Output of a DFT surrogate (not simulated directly):

Calculations on MnFeAsO6 (P42nm) with ML-r2SCAN+U yield a T_D of 740 K.
Calculations on Sr2Pd4Ga3Bi (P-4m2) with ML-r2SCAN yield a reflectivity (650 nm) of 72.6 %.
With ML-r2SCAN+rVV10, we obtain for Rb3Pb2PaS6 (C2/m) an E(VB) − E(VB−1) of 0.362 eV.
With ML-r2SCAN+rVV10 and r2SCAN, we obtain for AlIrSe3 (R-3) a hole polaron binding energy of 12.8 meV.